Surrogate-model predictions

Within surrogate HSE06, Co at an interstitial site and C at a site normally held by O side by side in wurtzite ZnO is found to have a complex binding energy for total charge +1 of 1.27 eV.

Sn on the In sublattice and the Nb-on-In substitution side by side in InGaZnO4 [P2/m] (an ordered alloy) was studied in ML-estimated HSE06, where its binding energy (positive if they attract) (Nb_In(+2) + Sn_In(+1) → Nb_In–Sn_In(+3)) equals -0.57 eV.

C on O's site next to interstitial N in alpha-quartz SiO2 was studied in estimated HSE06, where its binding energy (attraction positive) for C_O(0) + N_i(+1) → C_O–N_i(+1) equals 4.45 eV.

Within ML-estimated HSE06, a nearest-neighbor pair of Si replacing a Zn atom and K at a Zn site in cubic ZnS is found to have a fixed-charge binding energy for K_Zn(-1) + Si_Zn(0) → K_Zn–Si_Zn(-1) of 0.45 eV.

Within ML-predicted HSE06, a Mn atom at an interstitial site beside substitutional B on the Ge sublattice in zinc-blende SiGe (an ordered alloy) is found to have an association energy for B_Ge(-1) + Mn_i(+1) → B_Ge–Mn_i(0) of 0.56 eV.

An interstitial H atom directly beside interstitial Li in wurtzite GaN [P63mc] was studied in estimated HSE06, where its fixed-charge binding energy for H_i(-1) + Li_i(+1) → H_i–Li_i(0) equals 1.02 eV.

The nearest-neighbour configuration of Li substituting for Al and a single Re atom replacing Al in α-Al2O3 was studied in estimated HSE06, where its binding energy of the pair in charge state -1 equals 1.17 eV.

Si incorporated on the Ge sublattice paired with vanadium at an interstitial site in rutile germanium dioxide was studied in surrogate hybrid DFT (HSE06), where its association energy for Si_Ge× + vanadium_i• -> (Si_Ge-vanadium_i)• (energy released on pairing) equals 0.26 eV.

Ga in place of one Be atom paired with a H interstitial in wurtzite BeO [P63mc] was studied in ML-predicted HSE06, where its charge-conserving binding energy for Ga_Be(-3) + H_i(-1) → Ga_Be–H_i(-4) equals -0.78 eV.

Within estimated HSE06, a nearest-neighbor pair of a silicon atom occupying a lanthanum site and sulfur on the oxygen site in rhombohedral LaAlO3 is found to have a complex binding energy with E_F at mid-gap of 1.19 eV.

Within ML-predicted HSE06, the Hf_B-Mn_i complex in cubic BAs [F-43m] is found to have a defect-pair binding energy for Hf_B(+1) + Mn_i(+1) → Hf_B–Mn_i(+2) of -0.14 eV.

F substituting for O paired with As substituting for In at nearest-neighbour distance in bixbyite In2O3 was studied in ML-predicted HSE06, where its fixed-charge binding energy for As_In(0) + F_O(+1) → As_In–F_O(+1) equals 0.53 eV.

Substitutional gallium on the hafnium sublattice paired with a silicon vacancy in hafnon, HfSiO4 was studied in surrogate HSE06, where its charge-conserving binding energy for Ga_Hf(-1) + v_Si(0) → Ga_Hf–v_Si(-1) equals 0.59 eV.

Within ML-HSE06, Zr on the Si site beside O at a N site in beta-Si3N4 is found to have a binding energy of the complex formed via O_N(+1) + Zr_Si(0) → O_N–Zr_Si(+1) of 0.71 eV.

Within ML-HSE06, a complex of Si in place of one Hf atom and interstitial C in monoclinic HfO2 is found to have a binding energy (positive if they attract) (Si_Hf(0) + C_i(-2) → Si_Hf–C_i(-2)) of 2 eV.

Within ML-estimated HSE06, a chromium interstitial next to a sodium atom at an interstitial site in diamond cubic Si is found to have an equilibrium binding energy at the valence band's top of -0.18 eV.

Sb replacing a Ga atom next to a V_Ga vacancy in zinc-blende GaAs [F-43m] was studied in ML-predicted HSE06, where its binding energy of the pair in charge state 0 equals 1.3 eV.

Within ML-estimated HSE06, the C_Al substitutional defect immediately neighbouring Hf on the Al sublattice in wurtzite AlN [P63mc] is found to have a binding energy of the neutral pair of 2.61 eV.

Within ML-HSE06, F at a site normally held by O and Na at an interstitial site on neighbouring sites in rutile SnO2 [P42/mnm] is found to have a Fermi-level-dependent binding energy at the valence band's top of -0.32 eV.

Within ML-HSE06, Be on Sr's site next to Ga on Ti's site in antiferrodistortive SrTiO3 is found to have a E_B (neutral) of 0.25 eV.

Within ML-HSE06, a Li interstitial defect neighboring substitutional vanadium on the Si site in 4H-SiC is found to have a pair binding energy (energy released on pairing) for neutral defects of 2.3 eV.

A nearest-neighbor pair of a N atom at an interstitial site and B on the Zr site in Hf0.5Zr0.5O2 in hafnia's polar orthorhombic form, with Hf and Zr in alternate (001) planes was studied in ML-predicted HSE06, where its binding energy of the 0 complex equals 1.75 eV.

A N atom occupying a Te site next to an extra, interstitial H atom in zinc-blende CdTe [F-43m] was studied in ML-estimated HSE06, where its neutral complex dissociation energy equals 3.26 eV.

Se on N's site next to Ta on B's site in c-BN was studied in ML-HSE06, where its binding energy of the complex formed via Se_N(+1) + Ta_B(-1) + e⁻ → Se_N–Ta_B(-1) equals 2.29 eV.